Crystal	Symmetry	Method	Plasma energy ħω_p [eV]
Ti2VN	P4/mmm	ML-r2SCAN	3.03
CoCrFe15GaPt	Imma	ML-r2SCAN	3.90
HgSbZr	P4/nmm	ML-r2SCAN	3.90
In5La3	Cmcm	ML-r2SCAN	2.24
SrCu3P2	C2/m	ML-r2SCAN	2.95
Ni8Ge2Sb	C2/m	ML-r2SCAN	4.04
Zn4Ni2Bi12AsAu12	P-62m	ML-r2SCAN	3.83
Mn12Ta	I4/mmm	ML-r2SCAN	1.49